Learned estimates of DFT results for materials that may not exist

V2Be17 (R-3m) was studied in ML-r2SCAN, where its reflectance (450 nm) equals 48.1 %.